# Output of a DFT surrogate for real and hypothetical materials (not simulated directly)

According to ML-r²SCAN+rVV10, KGeSbF6 in P3 has a mean electron mass of 1.42 electron masses.
According to ML-r2SCAN, Sr2OF2 in P-3m1 has a mean electron mass of 0.53 electron masses.
At the ML-r2SCAN level, NH4PbCl3 in P-4m2 shows a mean electron mass of 0.39 electron masses.
At the ML-r2SCAN level, Sr3Ca2Mg10V4P6O40 in C2 shows a mean electron mass of 29 electron masses.
At the ML-r²SCAN+rVV10 level, NaPrO2 in P21/c shows a mean electron mass of 0.58 electron masses.
At the ML-r2SCAN level, FrKRhF6 in P312 shows a mean electron mass of 29 electron masses.
According to ML-r²SCAN+U, Ca3Zr3Cu4Ni4O17 in P-1 has a mean electron mass of 6.9 electron masses.
According to ML-r2SCAN, WAs14O24 in P1 has a mean electron mass of 9.8 electron masses.
According to ML-r²SCAN+U, BeNi3B8F32 in R3 has a mean electron mass of 48 electron masses.
At the ML-r2SCAN level, PbBi2Se4 in R-3m shows a mean electron mass of 0.191 electron masses.
According to ML-r2SCAN, NaSm3GeS7 in P63 has a mean electron mass of 0.93 electron masses.
At the ML-r2SCAN level, Sr2Cu3AgF13 in P3m1 shows a mean electron mass of 6.0 electron masses.
According to ML-r²SCAN+U, Hf3TiGa2O10 in P-1 has a mean electron mass of 3.7 electron masses.
According to ML-r2SCAN, SrMg30ZnO32 in P4/mmm has a mean electron mass of 0.38 electron masses.
According to ML-r²SCAN+rVV10, NaLiGe2N2 in P63/mmc has a mean electron mass of 0.37 electron masses.
At the ML-r²SCAN+U+rVV10 level, LiMn5Tl3F15 in R-3 shows a mean electron mass of 0.93 electron masses.
At the ML-r²SCAN+rVV10 level, K4SrSnHgBr10 in R-3m shows a mean electron mass of 0.79 electron masses.
At the ML-r2SCAN level, SrZn2O3 in Immm shows a mean electron mass of 0.30 electron masses.
According to ML-r²SCAN+rVV10, BaMgTe2 in I4/mcm has a mean electron mass of 0.38 electron masses.
According to ML-r2SCAN, CaMgAl2V2SnO12 in C2221 has a mean electron mass of 6.3 electron masses.
According to ML-r²SCAN+rVV10, PtSnO4 in C2/m has a mean electron mass of 0.90 electron masses.
According to ML-r²SCAN+rVV10, SrGa2Cl8 in I41/acd has a mean electron mass of 0.57 electron masses.
According to ML-r²SCAN+rVV10, C9H8N2O6 in P63mc has a mean electron mass of 8.0 electron masses.
At the ML-r²SCAN+U level, Ag2TiO3 (silver titanate) in P-1 shows a mean electron mass of 0.90 electron masses.